# ML estimates for real and hypothetical materials (not simulated directly)

[ML-GW (G₀W₀@r²SCAN)] monoclinic Rb8BaRa3Nb8O28 in C2/m: estimated band gap = 5.7 eV
[ML-HSE06] orthorhombic PaAsO5 in Pbcm: estimated band gap = 4.4 eV
[ML-HSE06] Ba3As2S8 in P-1: estimated band gap = 2.5 eV
[ML-HSE06] monoclinic Ga2Cu3Ir2O7 in P21: estimated band gap = 0.8 eV
[ML-GW (G₀W₀@r²SCAN)] orthorhombic Ca5Al2Sb6 in Pbam: estimated band gap = 0.9 eV
[ML-HSE06] orthorhombic MgCa2Cl6 in Pna21: estimated band gap = 6.8 eV
[ML-HSE06] monoclinic H21C19SO4 in Cm: estimated band gap = 2.8 eV
[ML-HSE06] Sr4SnN4 in P63: estimated band gap = 1.8 eV
[ML-HSE06] Gd2Sn2O7 in P41212: estimated band gap = 4.3 eV
[ML-HSE06] monoclinic Cs2PtI4Cl2 in C2/m: estimated band gap = 1.4 eV
[ML-HSE06] orthorhombic ZnLuScO4 in Pnma: estimated band gap = 4.9 eV
[ML-HSE06] Na5Al5Si6Sn4N20 in Pbca: estimated band gap = 3.4 eV
[ML-HSE06] triclinic CuTc2Pt2S8O8 in P1: estimated band gap = 1.5 eV
[ML-DD-RSH-CAM with spin-orbit coupling] hexagonal BRhO3 in P63/mmc: estimated band gap = 4.4 eV
[ML-HSE06] tetragonal Mg4Pd3RuPt4Au4 in I4mm: estimated band gap = 0.0 eV
[ML-HSE06] monoclinic FrNaLi2C2N4 in P21/c: estimated band gap = 4.7 eV
[ML-HSE06] orthorhombic CsMoTcO7 in Pma2: estimated band gap = 4.1 eV
[ML-HSE06] rhombohedral Dy2MgRhO6 in R3 (remark: 4f levels left out): estimated band gap = 1.5 eV
[ML-HSE06] triclinic C14H6S6Rh in P1: estimated band gap = 0.7 eV
[ML-GW (G₀W₀@r²SCAN)] monoclinic BaSr4O5 in C2/m: estimated band gap = 5.1 eV
[ML-HSE06+D3] tetragonal IrS2 in I-42d: estimated band gap = 0.0 eV
[ML-GW (G₀W₀@r²SCAN)] monoclinic Li8La7Tl7O28 in P21/m: estimated band gap = 2.5 eV
[ML-HSE06] tetragonal Li2K2OI2 in I4/mmm: estimated band gap = 4.3 eV
[ML-HSE06] orthorhombic Rb3RuO3 in Cmcm: estimated band gap = 2.5 eV
[ML-HSE06] orthorhombic Cs2Fr4Co2O5 in Pca21: estimated band gap = 2.7 eV
[ML-HSE06] orthorhombic MgReN3 in Cmme: estimated band gap = 1.9 eV
[ML-HSE06] orthorhombic WLaSe in Pnnm: estimated band gap = 0.0 eV
[ML-HSE06] monoclinic La5Y5Ce5H4O20F6 in Cm: estimated band gap = 3.1 eV
[ML-G0W0 with spin-orbit coupling] triclinic SrYO(BO3) in P-1: estimated band gap = 7.1 eV
[ML-HSE06] monoclinic YCuZn2Te4O16 in P2/c: estimated band gap = 1.8 eV
[ML-HSE06] Cs2TlPaF8 in I-4m2: estimated band gap = 5.2 eV
[ML-HSE06] triclinic Cs4Hf2Te3Se4 in P1: estimated band gap = 1.8 eV